Estimated by a model fitted to DFT

α-Al2O3, nearest-neighbour pair of the Sr-on-Al substitution and Cl at a site normally held by O
functional: estimated HSE06
binding energy (Fermi level at mid-gap): 1.07 eV

baddeleyite (ZrO2), complex of a single Zr vacancy and an interstitial Co atom at nearest-neighbour separation
functional: surrogate HSE06
energy lowering upon pairing, v_Zr(-4) + Co_i(+2) → v_Zr–Co_i(-2): 3.76 eV